Compound & Symmetry & Case & Functional & Enthalpy of solution from the pure element [eV] \\
\hline
elemental tantalum & Im-3m, No. 229 & single iridium impurity atom & ML-r²SCAN & -1.91 \\
A15 elemental chromium & - & single platinum impurity atom & ML-r²SCAN & -0.24 \\